Machine-learned estimates follow: all values approximate what the named method would give, and none is a calculation or measurement. Some random noise has been added.

For the dopant segregation energy (best interface site relative to the semiconductor interior, negative if the interface is preferred) of an interface between scandium monogermanide (CrB type) and silicon(110) containing the scandium interstitial (remark: an idealized interface), surrogate r²SCAN yields -2.41 eV.
With the surrogate r²SCAN functional, the interface segregation energy (lowest-energy interface site minus semiconductor bulk site) for one aluminum atom in an interstitial position at the interface between V3B2 and silicon(100) (remark: an idealized interface) works out to about -2.5 eV.
As for a layer of thallium(0001) on a substrate of lithium metasilicate (100) with 4.0e14 boron atoms per square centimetre sandwiched between them (remark: this method failed a lab check: a work of adhesion's change between two substrates), the interfacial work of separation (both surfaces relaxed, impurity retained by the one that binds it more strongly) with surrogate r2SCAN+rVV10 comes out at 0.3 J m⁻².
In this work, the dopant segregation energy (positive if the dopant prefers the semiconductor interior to every interface site) for the beryllium/germanium(111) interface with substitutional carbon on the Ge site (remark: an idealized interface) at the surrogate r²SCAN level is -0.4 eV.
[surrogate r2SCAN+rVV10] The interfacial work of separation (both surfaces relaxed, impurity retained by the one that binds it more strongly) for the chromium(110)/disilicon dinitride oxide (110) boundary decorated with carbon impurities at 2.6e14 cm⁻² (remark: this method failed its lab check) is 2.1 J m⁻².
For a Fe interstitial next to a vanadium interstitial in diamond-cubic Ge, surrogate HSE gives the E_bind (neutral defects, energy cost of separating the pair) as about 1.9 eV.
With exchange and correlation described by surrogate r2SCAN+rVV10, the relaxed separation work for the platinum(111)/O-terminated PtCoO2(0001) interface with boron impurities at 4.2e14 cm⁻² (remark: this method has passed no lab check, and failed one on pairs that react) is 3.0 J m⁻².
The entry for nickel(111) on tetragonal zirconia-type zirconia(001) with carbon at 2/3 monolayer coverage where the two meet (remark: not checked against measurements) records the surrogate r²SCAN work of separation as 0.2 J m⁻².
This section concerns As on B's site next to interstitial B in BN (F-43m), whose pairing energy (neutral pair from neutral constituents, positive if bound) in surrogate HSE is 0.0 eV.
System: a chromium atom occupying a silicon lattice site complexed with a chromium atom occupying a silicon lattice site in zinc-blende Si<sub>0.5</sub>Ge<sub>0.5</sub> (F-43m, chemically ordered alloy); functional: surrogate HSE; pairing energy (neutral pair from neutral constituents, positive if bound): 0.5 eV.
Method: surrogate HSE; property: binding energy (positive if they attract) (between neutral defects); structure: Cr on Zn's site next to interstitial Sc in wurtzite ZnO (P63mc); value: 0.1 eV.
We report the surrogate r²SCAN relaxed work of separation (impurity left on the energetically preferred surface) for the interface between copper(001) and C-terminated tungsten carbide (0001) containing magnesium at an areal density of 7.8 nm^-2 (remark: not checked against measurements) as 2.04 J m⁻².
Density functional theory with surrogate r2SCAN+rVV10 puts the impurity-modified work of separation for an overlayer of bismuth(0001) on baddeleyite-type zirconia(001) with 0.67 ML of hydrogen at the buried interface (remark: this method failed a lab check: a work of adhesion's change between two substrates) at 0.39 J m⁻².
